Surrogate-model predictions

Formula & Functional & Remark & Work of separation [J/m²] \\
\hline
C2/m ZnV2O6(001) on Fm-3m KCl(100) & ML-r2SCAN+rVV10 & - & 0.28 \\
TiH2 (112) (I4/mmm) deposited on Bi2Te3 (0001) (R-3m) & ML-r2SCAN+rVV10 & this method failed a lab check: work of separation & 0.86 \\
TiAl (101) (P4/mmm) deposited on KLaTe2 (10-14) (R-3m) & ML-r2SCAN+rVV10 & this method failed a lab check: work of separation & 1.12 \\
P63/mmc Nb2AlC(0001) on R-3m Ba3Nb2O8(0001) & ML-r2SCAN+rVV10 & this method failed a lab check: work of separation & 1.38 \\
Ag3Sn (100) (Pmmn) deposited on InGaAs2 (100) (P-4m2) [zincblende (110)] & ML-r2SCAN+rVV10 & this method failed a lab check: work of separation & 0.97 \\
SrTiO3 (110) (Pm-3m) deposited on Zn2SnO4 (101) (Imma) [spinel (111)] & ML-r2SCAN+rVV10 & - & 1.46 \\
TaN (11-20) (P-62m) deposited on LaCd (100) (Pm-3m) & ML-r2SCAN+rVV10 & - & 3.31 \\
LuPd (111) (Pm-3m) deposited on Y2C (0001) (R-3m) & ML-r2SCAN+rVV10 & - & 2.36 \\
ScPd3 (100) (Pm-3m) deposited on Ba2NF (10-14) (R-3m) & ML-r2SCAN+rVV10 & this method failed a lab check: work of separation & 1.92 \\
Pb (111)/W2C (111) (ζ-Fe2N structure) & ML-r2SCAN+rVV10 & this method has passed no lab check, and failed one on pairs that react & 2.03 \\
ZrCl2 (0001) (R3m) deposited on SnSe (111) (Cmcm) & ML-r2SCAN+rVV10 & - & 0.21 \\
La (111) (Fm-3m) deposited on Pt2Ge (10-11) (P-62m) & ML-r2SCAN+rVV10 & - & 3.91 \\
ScB12 (110) (Fm-3m) deposited on Cs (110) (Im-3m) & ML-r2SCAN+rVV10 & - & 1.21 \\
Ag (111) (Fm-3m) deposited on FePt (101) (P4/mmm) & ML-r2SCAN+rVV10 & - & 2.56 \\
PrMg (110) (Pm-3m) deposited on ZnF2 (110) (P42/mnm) & ML-r2SCAN+rVV10 & this method failed a lab check: work of separation & 2.6 \\
CuAu (001) (P4/mmm) deposited on SiC2N4 (100) (Pn-3m) & ML-r2SCAN+rVV10 & this method failed a lab check: work of separation & 1.67 \\
I4/mcm CoSn2(100) on C2/c LaNbO4(110) & ML-r2SCAN+rVV10 & this method failed a lab check: work of separation & 0.67 \\
AlP (111)B (F-43m) deposited on CaF2 (111) (Fm-3m) & ML-r2SCAN+rVV10 & - & 0.7 \\
Ti3B4 (001) (Immm) deposited on ScAlN2 (010) (Pmc21) [wurtzite (10-10)] & ML-r2SCAN+rVV10 & this method failed a lab check: work of separation & 1.98 \\
B6P (0001) (R-3m) deposited on 4H SiC (0001)A & ML-r2SCAN+rVV10 & - & 4.23 \\
NiTe2 (0001) (P-3m1) deposited on W (111) (Im-3m) & ML-r2SCAN+rVV10 & - & 2.5 \\
Nb4O5 (201) (P42/nmc) deposited on YB2 (10-10) (P6/mmm) & ML-r2SCAN+rVV10 & - & 3.33 \\
InGaAs2 (100) (P-4m2) [zincblende (110)] deposited on Ca3WO6 (10-1) (P21/c) & ML-r2SCAN+rVV10 & - & 1.11 \\
Nb6C5 (11-1) (C2/m) deposited on TaBO4 (110) (I41/amd) & ML-r2SCAN+rVV10 & this method failed a lab check: work of separation & 1.75 \\
LaSe (100) (Fm-3m) deposited on TiSe (10-10) (P63/mmc) & ML-r2SCAN+rVV10 & - & 0.94 \\
SrPd2 (110) (Fd-3m) deposited on NbIr (110) (P4/mmm) & ML-r2SCAN+rVV10 & - & 3.26 \\
MoP2 (111) (Cmc21) deposited on Ti (10-10) (P63/mmc) & ML-r2SCAN+rVV10 & - & 4.39 \\
TiRu (111) (Pm-3m) deposited on Pt2B (0001) (P63/mmc) & ML-r2SCAN+rVV10 & - & 4.1 \\
Ti5Al2C3 (0001) (R-3m) deposited on NbSi2 (0001) (P6222) & ML-r2SCAN+rVV10 & - & 4.45 \\
Rh(111) on IrSi(011) (MnP structure) & ML-r2SCAN+rVV10 & this method has passed no lab check, and failed one on pairs that react & 3.97 \\
Ni3Si (111) (Pm-3m) deposited on Fe (110) (Im-3m) & ML-r2SCAN+rVV10 & - & 4.5 \\
Fddd TiSi2(111) on Imma BaAg2(011) & ML-r2SCAN+rVV10 & - & 1.5 \\